Surrogate-model predictions

[ML-HSE06] GaN, Ta_Ga–Vac_N center: binding energy E_b (energy cost of separating the pair) for Ta_Ga• + Vac_N• -> (Ta_Ga–Vac_N)•• = 0.16 eV
[ML-estimated HSE06] HfO2 [Pca21], B on Hf's site next to interstitial K: binding energy E_b (energy cost of separating the pair) for B_Hf× + K_i• -> (B_Hf–K_i)• = 1.12 eV
[surrogate HSE06] Si, defect pair of substitutional Sn and vanadium at an interstitial site: binding energy E_b (energy cost of separating the pair) for neutral defects = 0.12 eV
[estimated HSE06] 2H-MoS2 [P63/mmc], Mg on Mo's site next to Te on S's site: binding energy E_b (energy cost of separating the pair) for Mg_Mo× + Te_S× -> (Mg_Mo–Te_S)× = 0.87 eV